Estimated by a model fitted to DFT

surrogate HSE gives the complex formed by a native N interstitial and a Li-on-Si substitution (N_i–Li_Si) in β-silicon nitride a binding energy Eb (neutral defects, energy cost of separating the pair) of 4.1 eV. ML-HSE gives a complex of Be on the Y site and Mn on the Y site in cubic Y2O3 a binding energy Eb (Be_Y^{0} + Mn_Y^{+} ⇌ (Be_Y-Mn_Y)^{+}, energy cost of separating the pair) of 0.79 eV. estimated HSE gives the complex formed by a C-on-Ca substitution and an Al-on-Ca substitution (C_Ca–Al_Ca) in fluorite calcium fluoride a binding energy Eb (Al_Ca^{-} + C_Ca^{4-} ⇌ (Al_Ca-C_Ca)^{5-}, energy cost of separating the pair) of 1.72 eV. surrogate HSE gives the complex formed by a Mg-on-Al substitution and a C-on-Al substitution (Mg_Al–C_Al) in wurtzite aluminum nitride a binding energy Eb (Fermi level at the valence band maximum, energy cost of separating the pair) of 0.79 eV. ML-HSE gives the complex formed by a Sr-on-Ga substitution and an O-on-N substitution (Sr_Ga–O_N) in wurtzite gallium nitride a binding energy Eb (O_N^{+} + Sr_Ga^{0} ⇌ (O_N-Sr_Ga)^{+}, energy cost of separating the pair) of 0.86 eV. ML-HSE predicts that the complex formed by Co in an interstitial position and a F-on-O substitution (Co_i–F_O) in periclase (magnesium oxide) has a binding energy Eb (F_O^{+} + Co_i^{+} ⇌ (F_O-Co_i)^{2+}, energy cost of separating the pair) of -0.35 eV. ML-HSE predicts that the complex formed by a Zn-on-Ga substitution and a F-on-Sb substitution (Zn_Ga–F_Sb) in cubic gallium antimonide has a binding energy Eb (F_Sb^{2+} + Zn_Ga^{-} ⇌ (F_Sb-Zn_Ga)^{+}, energy cost of separating the pair) of 0.82 eV. surrogate HSE gives the complex formed by a N-on-C substitution and a Ga-on-C substitution (N_C–Ga_C) in 4H-silicon carbide (P63mc, #186) a binding energy Eb (Fermi level at the valence band maximum, energy cost of separating the pair) of -0.16 eV. ML-HSE gives the complex formed by H in an interstitial position and a Te-on-O substitution (H_i–Te_O) in m-hafnium oxide a binding energy Eb (Te_O^{0} + H_i^{-} ⇌ (Te_O-H_i)^{-}, energy cost of separating the pair) of 0.54 eV. ML-estimated HSE gives the complex formed by Cr in an interstitial position and an As-on-Si substitution (Cr_i–As_Si) in low quartz (silica) a binding energy Eb (As_Si^{0} + Cr_i^{+} ⇌ (As_Si-Cr_i)^{+}, energy cost of separating the pair) of 2.4 eV. ML-HSE gives the complex formed by a Zr vacancy defect and a Mg-on-Zr substitution (Vac_Zr–Mg_Zr) in m-zirconia a binding energy Eb (Mg_Zr^{2-} + Vac_Zr^{4-} ⇌ (Mg_Zr-Vac_Zr)^{6-}, energy cost of separating the pair) of -1.08 eV. ML-estimated HSE predicts that the complex formed by N in an interstitial position and H in an interstitial position (N_i–H_i) in alpha-quartz germanium dioxide has a binding energy Eb (neutral defects, energy cost of separating the pair) of 4.37 eV. surrogate HSE predicts that the complex formed by a Te-on-O substitution and a Si-on-In substitution (Te_O–Si_In) in bixbyite indium oxide has a binding energy Eb (Fermi level at the conduction band minimum, energy cost of separating the pair) of 0.92 eV. ML-estimated HSE predicts that the complex formed by a P-on-O substitution and an As-on-Ga substitution (P_O–As_Ga) in β-gallium oxide has a binding energy Eb (As_Ga^{2+} + P_O^{3+} ⇌ (As_Ga-P_O)^{5+}, energy cost of separating the pair) of -1.14 eV. surrogate HSE gives the complex formed by substitutional O and substitutional N (O_C–N_C) in C (carbon) (Fd-3m, #227) a binding energy Eb (Fermi level at the conduction band minimum, energy cost of separating the pair) of 3.59 eV. surrogate HSE predicts that Ga on Hf's site next to Si on Hf's site in HfSiO4 (I41/amd) has a binding energy Eb (Ga_Hf^{-} + Si_Hf^{0} ⇌ (Ga_Hf-Si_Hf)^{-}, energy cost of separating the pair) of 0.32 eV. ML-predicted HSE gives the complex formed by a Se-on-O substitution and a Li-on-Si substitution (Se_O–Li_Si) in sinoite (disilicon dinitride oxide) a binding energy Eb (Li_Si^{0} + Se_O^{+} ⇌ (Li_Si-Se_O)^{+}, energy cost of separating the pair) of 4.88 eV. surrogate HSE predicts that Si on B's site next to Sn on B's site in h-BN (P63/mmc) has a binding energy Eb (Fermi level at the valence band maximum, energy cost of separating the pair) of -0.82 eV. estimated HSE predicts that the complex formed by a Na-on-Al substitution and a Li-on-Al substitution (Na_Al–Li_Al) in zinc-blende aluminum arsenide has a binding energy Eb (Li_Al^{2-} + Na_Al^{2-} ⇌ (Li_Al-Na_Al)^{4-}, energy cost of separating the pair) of -1.38 eV. ML-estimated HSE predicts that the complex formed by N in an interstitial position and Co in an interstitial position (N_i–Co_i) in diamond cubic silicon (Fd-3m, #227) has a binding energy Eb (Co_i^{+} + N_i^{0} ⇌ (Co_i-N_i)^{+}, energy cost of separating the pair) of 0.89 eV. estimated HSE gives F on O's site next to Sc on Ti's site in anatase TiO2 (I41/amd) a binding energy Eb (F_O^{+} + Sc_Ti^{0} ⇌ (F_O-Sc_Ti)^{+}, energy cost of separating the pair) of 0.1 eV. surrogate HSE predicts that the complex formed by a Si-on-Ga substitution and a Cl-on-As substitution (Si_Ga–Cl_As) in CuAu-I ordered In0.5Ga0.5As (P-4m2, #115) (alloy in an ordered configuration) has a binding energy Eb (Cl_As^{2+} + Si_Ga^{+} ⇌ (Cl_As-Si_Ga)^{3+}, energy cost of separating the pair) of -0.77 eV. ML-predicted HSE predicts that the complex formed by F in an interstitial position and a Sn-on-W substitution (F_i–Sn_W) in 2H-tungsten diselenide has a binding energy Eb (Fermi level in the middle of the gap, energy cost of separating the pair) of -0.31 eV. ML-estimated HSE predicts that the complex formed by a Si vacancy defect and an Ag-on-Ge substitution (Vac_Si–Ag_Ge) in zinc-blende Si0.5Ge0.5 (F-43m, #216) (alloy in an ordered configuration) has a binding energy Eb (Fermi level at the valence band maximum, energy cost of separating the pair) of 1.8 eV. surrogate HSE gives Al on Ce's site next to interstitial F in ceria (CeO2) (Fm-3m) a binding energy Eb (neutral defects, energy cost of separating the pair) of 1.55 eV. estimated HSE gives the complex formed by K in an interstitial position and an I-on-Te substitution (K_i–I_Te) in cubic cadmium telluride a binding energy Eb (neutral defects, energy cost of separating the pair) of -0.16 eV. estimated HSE gives the complex formed by a W-on-In substitution and a P-on-Zn substitution (W_In–P_Zn) in InGaZnO4 (IGZO) (P2/m, #10) (alloy in an ordered configuration) a binding energy Eb (Fermi level in the middle of the gap, energy cost of separating the pair) of -1.89 eV. ML-estimated HSE predicts that Hf on Sn's site next to a vacancy of O in rutile SnO2 (P42/mnm) has a binding energy Eb (Fermi level at the valence band maximum, energy cost of separating the pair) of -0.04 eV. ML-predicted HSE gives the complex formed by Cu in an interstitial position and a Ca-on-Zr substitution (Cu_i–Ca_Zr) in ordered Hf0.5Zr0.5O2 (Pc, #7) (alloy in an ordered configuration) a binding energy Eb (neutral defects, energy cost of separating the pair) of 6.02 eV. surrogate HSE gives the complex formed by a Nb-on-La substitution and a Cu-on-La substitution (Nb_La–Cu_La) in A-lanthanum oxide a binding energy Eb (Cu_La^{2-} + Nb_La^{2+} ⇌ (Cu_La-Nb_La)^{0}, energy cost of separating the pair) of 0.97 eV. ML-HSE predicts that the complex formed by Be in an interstitial position and a Be-on-Ti substitution (Be_i–Be_Ti) in tetragonal strontium titanate has a binding energy Eb (Fermi level at the host's own trapped hole's level, energy cost of separating the pair) of 0.68 eV. ML-HSE predicts that Ca on Al's site next to Li on Al's site in alpha-Al2O3 (R-3c) has a binding energy Eb (Ca_Al^{+} + Li_Al^{+} ⇌ (Ca_Al-Li_Al)^{2+}, energy cost of separating the pair) of 1.16 eV.